Machine-learning estimates, not calculations

estimated r2SCAN+rVV10 gives Pt₂Ge (112̄1)/Al (111) a work of interfacial separation of 3.39 J/m^2.

estimated r2SCAN+rVV10 gives Fm-3m PbS(100) on R3m GeTe(11-20) a work of interfacial separation of 0.38 J/m^2.